Surrogate-model predictions

Fm-3m Cu(100) on Cmcm ScSi(001) by surrogate r2SCAN+rVV10 => work of separation 2.74 J/m²
Tl (0001) in contact with Al-terminated Ta₂AlC (0001) by surrogate r2SCAN+rVV10 (remark: this method has passed no lab check, and failed one on pairs that react) => work of separation 1.48 J/m²
Fm-3m TaN(100) on Fm-3m BaF2(111) by surrogate r2SCAN+rVV10 (remark: this method failed a lab check: work of separation) => work of separation 0.9 J/m²
orthorhombic AlGaN₂ (010) [wurtzite (10-10)] on a zircon-type CaCrO₄ (110) substrate by surrogate r2SCAN+rVV10 => work of separation 0.8 J/m²
tetragonal Zr₃Ge (100) on a monoclinic Sr₂Ru₃O₁₀ (101̄) substrate by surrogate r2SCAN+rVV10 => work of separation 6.2 J/m²
C15 YRh₂ (111) on a monoclinic Pd₇Se₂ (100) substrate by surrogate r2SCAN+rVV10 => work of separation 3.77 J/m²
hcp Lu (0001) on a cubic BaZrO₃ (100) substrate by surrogate r2SCAN+rVV10 (remark: this method failed a lab check: work of separation) => work of separation 1.93 J/m²
Cu (001) in contact with LiF (110) by surrogate r2SCAN+rVV10 (remark: this method failed a lab check: a work of adhesion's change between two substrates) => work of separation 0.56 J/m²
cubic TiRu (100) on a cubic CaSe (100) substrate by surrogate r2SCAN+rVV10 (remark: this method failed a lab check: work of separation) => work of separation 1.68 J/m²
rhombohedral RbLuO₂ (101̄4) on a zircon-type HfSiO₄ (101) substrate by surrogate r2SCAN+rVV10 => work of separation 1.46 J/m²
cubic Pd₃Sn (111) on a rhombohedral Ti₂O₃ (0001) substrate by surrogate r2SCAN+rVV10 => work of separation 2.2 J/m²
tetragonal K₂PdCl₄ (100) on an orthorhombic BaH₂ (001) substrate by surrogate r2SCAN+rVV10 => work of separation 0.5 J/m²
Pnma PtGe(011) on Pnma Cr3C(011) by surrogate r2SCAN+rVV10 => work of separation 3.29 J/m²
tetragonal GeO₂ (100) on a hexagonal SrAgP (101̄0) substrate by surrogate r2SCAN+rVV10 => work of separation 0.73 J/m²
cubic ZrN (100) on an orthorhombic AuSn₄ (010) substrate by surrogate r2SCAN+rVV10 => work of separation 1.4 J/m²
tetragonal Pd₄S (110) on a tetragonal BiOF (001) substrate by surrogate r2SCAN+rVV10 (remark: this method failed a lab check: work of separation) => work of separation 0.86 J/m²
α-V₃S (101) on a tetragonal FePt (001) substrate by surrogate r2SCAN+rVV10 => work of separation 4.67 J/m²
Ba(110) on ZnAl2O4(001) (spinel structure) by surrogate r2SCAN+rVV10 (remark: this method failed a lab check: a work of adhesion's change between two substrates) => work of separation 1.46 J/m²
rutile IrO₂ (100) on a cubic BP (110) substrate by surrogate r2SCAN+rVV10 (remark: this method failed a lab check: work of separation) => work of separation 5.66 J/m²
CsCl-type YbIn (110) on a tetragonal Nb₃Si (100) substrate by surrogate r2SCAN+rVV10 => work of separation 2.32 J/m²
orthorhombic Pd₂B (110) on an orthorhombic PtGe₂ (010) substrate by surrogate r2SCAN+rVV10 => work of separation 2.02 J/m²
orthorhombic Ba₂ZnSb₂ (110) on a rhombohedral NaYS₂ (0001) substrate by surrogate r2SCAN+rVV10 => work of separation 0.74 J/m²
cubic V₃Ge (111) on a trigonal HfTe₂ (0001) substrate by surrogate r2SCAN+rVV10 => work of separation 1.97 J/m²
orthorhombic Rb₂Se₃ (110) on a tetragonal SrMoO₄ (101) substrate by surrogate r2SCAN+rVV10 => work of separation 0.47 J/m²
fcc Cu (100) on a cubic PtSn₂ (111) substrate by surrogate r2SCAN+rVV10 => work of separation 1.9 J/m²
tetragonal TaO₂ (110) on an orthorhombic BaSiO₃ (001) substrate by surrogate r2SCAN+rVV10 (remark: this method failed a lab check: work of separation) => work of separation 0.95 J/m²
bcc Na (100) on a monoclinic NbSb₂ (201̄) substrate by surrogate r2SCAN+rVV10 => work of separation 1.1 J/m²
cubic Nb₃Sn (110) on a trigonal Sb₂Te (0001) substrate by surrogate r2SCAN+rVV10 => work of separation 3.05 J/m²
orthorhombic ZrPtGe (100) on a tetragonal ZnGeAs₂ (100) substrate by surrogate r2SCAN+rVV10 (remark: this method failed a lab check: work of separation) => work of separation 2.86 J/m²
fcc Ni (111) on a rock-salt KI (110) substrate by surrogate r2SCAN+rVV10 (remark: this method failed a lab check: work of separation) => work of separation 0.54 J/m²
hexagonal LaCu₂ (101̄0) on a tetragonal NbTe₄ (100) substrate by surrogate r2SCAN+rVV10 => work of separation 2.06 J/m²
Heusler Co₂FeSi (111) on a tetragonal NbP (001) substrate by surrogate r2SCAN+rVV10 => work of separation 4.68 J/m²